Surrogate-model predictions

| formula | case | method | migration barrier [eV] |
|---|---|---|---|
| monoclinic HfO2 | Cd interstitial carrying total charge 0 | estimated r2SCAN | 2.22 |